Machine-learning estimates, not calculations

YRh2(111)/yttrium orthoaluminate (110) by ML-estimated r2SCAN+rVV10 (remark: this method failed a lab check: work of separation) → work of separation per unit area 2.47 J m-2
F-43m CdS(110) on Pm-3m CsPbCl3(100) by ML-estimated r2SCAN+rVV10 → work of separation per unit area 0.52 J m-2